Surrogate-model predictions

compound	symmetry	system	theory	remark	result
rutile SnO2	-	Mo on Sn's site next to Ta on Sn's site	ML-HSE06	shallow levels aren't counted	CBM-referenced depth of ε(+3/+2) 1.13 eV
ZnO	P63mc	cobalt migration by the interstitial mechanism, wurtzite, charge 0	ML-estimated r2SCAN	-	migration energy 0.53 eV
rhombohedral LaAlO3	-	F_O-Sb_La complex	estimated HSE06	shallow levels aren't counted	E(+3/+1) − E_VBM 2.97 eV
wurtzite AlN	P63mc	C on the Al sublattice paired with substitutional Sc on the Al site at nearest-neighbour distance	estimated HSE06	-	binding energy (positive if they attract) (C_Al(+2) + Sc_Al(0) → C_Al–Sc_Al(+2)) 0.47 eV
α-quartz SiO2	-	Be on Si's site next to N on O's site	ML-predicted HSE06	shallow levels aren't counted	ε(-2/-3) referenced to the valence band edge 6 eV
In0.5Ga0.5As, with In and Ga in alternate (001) planes (the real alloy is mostly random)	-	complex of Ca at an In site and Cu substituting for In	ML-predicted HSE06	shallow levels aren't counted	ε(0/-1) above the valence band maximum 0.06 eV
tetragonal SrTiO3	I4/mcm	vacancy on the Ti sublattice as a nearest neighbour of one Ca atom in place of a host Sr atom	ML-HSE06	shallow levels aren't counted	E(0/-4) − E_VBM 1.26 eV
rhombohedral LiTaO3	-	Ge interstitial in charge state +2	ML-estimated HSE06	-	rate-limiting migration barrier 1.51 eV
litharge-type SnO	-	interstitial Fe and a single Sc atom replacing Sn side by side	surrogate HSE06	-	binding energy for E_F pinned at the valence band's top 0.44 eV
monoclinic HfO2	-	Te on O's site next to interstitial Li	surrogate HSE06	-	charge-conserving binding energy for Te_O(+2) + Li_i(+1) → Te_O–Li_i(+3) -0.02 eV
zinc-blende SiGe	-	1NN complex of an extra H atom between lattice sites with substitutional Al on the Ge site, an ordered alloy	surrogate HSE06	-	pair binding energy at total charge -2 -0.25 eV
CoSi2	Fm-3m	Nb_Si-V_Si pair, fluorite-type	ML-predicted r2SCAN	-	rate-limiting migration barrier 2.03 eV
bulk hexagonal BN	-	In on B's site next to Ta on B's site	ML-HSE06	-	pair binding energy for a Fermi level at mid-gap 0.69 eV
β-Si3N4	P63/m	Mn_Si-Zn_Si pair	surrogate HSE06	-	binding energy (positive if they attract) (Mn_Si(0) + Zn_Si(-2) → Mn_Si–Zn_Si(-2)) 0.35 eV
3C-SiC	F-43m, No. 216	S substituting for C paired with a vanadium interstitial	surrogate hybrid DFT (HSE06)	shallow levels aren't counted	(1+/2+) double donor level above the valence band 1.69 eV
HfZrO4	Pc	first-neighbour pair formed by Li at a site normally held by Zr and a single F interstitial, an ordered alloy	surrogate HSE06	-	binding energy (attraction positive) for Li_Zr(-3) + F_i(-1) → Li_Zr–F_i(-4) 0.17 eV
diamond cubic elemental silicon	Fd-3m	interstitial vanadium atom complexed with a substitutional Sb dopant	ML-estimated DFT-HSE06	-	binding energy of the complex (Sb_Si• + vanadium_i× + e⁻ ⇌ (Sb_Si-vanadium_i)×, positive = bound) 0.34 eV
zinc-blende ZnS	F-43m	Ca_Zn-H_i complex	estimated HSE06	-	association energy for Ca_Zn(0) + H_i(-1) → Ca_Zn–H_i(-1) 0.31 eV
wurtzite GaN	-	O at an interstitial site in the first coordination shell of N at an interstitial site	estimated HSE06	shallow levels aren't counted	transition level above valence band (-1/-2) 3.18 eV
C	-	Sb_C-V_C pair carrying total charge 0, diamond-cubic	estimated HSE06	-	migration barrier 10.15 eV
zinc-blende InP	-	interstitial H next to interstitial N	estimated HSE06	-	complex binding energy for total charge 0 1.89 eV
bulk 2H-MoS2	-	mobile interstitial Ga carrying total charge -1	estimated r2SCAN	-	migration barrier 1.18 eV
zinc-blende ZnSe	-	Cd_Zn substitution paired with lithium replacing a zinc atom	estimated HSE06	shallow levels aren't counted	E(0/-1) − E_VBM 0.02 eV
bixbyite In2O3	-	S on the O sublattice paired with a single I atom replacing O at nearest-neighbour distance	estimated HSE06	shallow levels aren't counted	energy of the +5/+3 transition above the valence band top 0.51 eV